1. CaSc₃O₃(OH)₅·H₂O (#2): ML-r2SCAN and r2SCAN+rVV10 electronic permittivity 3.23
2. Na8HgTe4 (P4/mmm): ML-hybrid DFT (HSE06) electronic permittivity 4.92
3. ZnAl₃SnP₅ (#121): ML-DFT (r2SCAN) electronic permittivity 8.4
4. Ba₂ScAlO₅ (#56): ML-hybrid DFT (HSE06) electronic permittivity 3.54
5. LuAgSe₂ (#156): ML-r2SCANh electronic permittivity 6.76
6. Hg2BeTe3 (Cc): ML-r2SCAN and r2SCAN+rVV10 electronic permittivity 10.9
7. Mg₃BeGe₃P₈ (#7): ML-DFT (r2SCAN) electronic permittivity 8.8
8. ScSbO₄ (#63): ML-DFT (r2SCAN) electronic permittivity 3.96
9. YLu₂CoO₆ (#62): ML-r2SCAN+U and HSE06 electronic permittivity 4.54
10. Sr₂NbWO₆ (#14): ML-r2SCAN+U and HSE06 electronic permittivity 6.80
11. ilmenite-type MnIrO₃: ML-HSE06, on the structure from r2SCAN electronic permittivity in HSE06 9.0
12. CdMo₃Se₄ (#2): ML-hybrid DFT (HSE06) electronic permittivity 13.4
13. LiSbF₆ (#225): ML-hybrid DFT (HSE06) electronic permittivity 1.89
14. CaFeP₂O₇ (#14): ML-hybrid DFT (HSE06) electronic permittivity 2.77
15. Tm₂S₃ (#167): ML-hybrid DFT (HSE06) electronic permittivity 5.39
16. LuPO₄ (#141): ML-DFT (r2SCAN) electronic permittivity 3.14
17. In₂ThO₅ (#62): ML-hybrid DFT (HSE06) electronic permittivity 4.49
18. Mn₂GeO₄ (#227): ML-hybrid DFT (HSE06) electronic permittivity 3.85
19. V₆ZnCu₂SiTe₂S₁₂ (#156): ML-DFT (r2SCAN) electronic permittivity by r2SCAN 11.7
20. Ag₂BiSbSe₄ (#74): ML-DFT (r2SCAN) electronic permittivity by r2SCAN 21.4
21. Rb₄Mg₄Bi₃As (#8): ML-DFT (r2SCAN) electronic permittivity by r2SCAN 7.66
22. NiTa2O6 (P42/mnm): ML-hybrid DFT (HSE06) electronic permittivity 4.74
23. Sr₂Al₂O₅ (#61): ML-hybrid DFT (HSE06) electronic permittivity 2.90
24. ErSc(BO₃)₂ (#148): ML-r2SCAN and r2SCAN+rVV10 electronic permittivity 3.41